crystal  space group  system  method  surface energy [J/m²]
CuRhBa  Imma, orthorhombic  (101) surface  ML-r²SCAN+rVV10  0.81
CuRhS2O8  C2/m, monoclinic  (100) surface  ML-DFT (PBEsol)  0.39
C8H14O10  P21/c, monoclinic  (010) surface  ML-DFT (r2SCAN)  0.21
Ir4SnSc3  P4/mmm, tetragonal  (001) surface  ML-DFT (r2SCAN)  1.78
Pd7Ca2SiSe3  I-4m2, tetragonal  (118) surface  ML-DFT (r2SCAN)  0.87
CsK3ZnAsN  R3m  (11-20) surface  ML-DFT (r2SCAN)  0.26
Ni3WP4  P21/c, monoclinic  (021) surface  ML-DFT (r2SCAN)  1.25
Zn3Ta8  C2/m, monoclinic  (001) surface  ML-DFT (r2SCAN)  1.28
CdNi4Zr  F-43m, cubic  (211) surface  ML-DFT (r2SCAN)  2.16
Al7La14Sr9N8  P4/mmm, tetragonal  (103) surface  ML-DFT (r2SCAN)  0.80
PtBe  P213  (100) surface  ML-DFT (r2SCAN)  1.72
Cd5Te4O  R3m, rhombohedral  (11-23) surface  ML-DFT (r2SCAN)  0.27
AgRb3O2F2  Immm, orthorhombic  (001) surface  ML-r²SCAN+rVV10  0.37
SnPdNa2  F-43m, cubic  (331) surface  ML-DFT (r2SCAN)  0.48
CoV12Ge3  Pmmm, orthorhombic  (120) surface  ML-DFT (r2SCAN)  2.54
Al2GaLaO6  Pna21, orthorhombic  (011) surface  ML-DFT (r2SCAN)  1.41